A fitted model's guesses for possibly hypothetical materials

| Compound | Method | Remark | Ideal work of separation (W_sep) [J/m^2] |
|---|---|---|---|
| W(110) on a Si-terminated V3Si(111) substrate | ML-r²SCAN+rVV10 | this method failed a lab check | 4.82 |